Machine-learning estimates, not calculations

crystal & method & ideal work of separation [J/m²] \\
\hline
Fm-3m HfO2(110) on Pnma ScAlO3(001) & estimated r²SCAN+rVV10 & 2.29 \\
SiC(110) (F4̄3m)/cubic GaN(100) & estimated r²SCAN+rVV10 & 4.1 \\
TiO₂(110) (P4₂/mnm)/Ba₂HfS₄(110) & estimated r²SCAN+rVV10 & 0.97 \\
BaAg₅(0001)/Ac(111) & estimated r²SCAN+rVV10 & 1.84 \\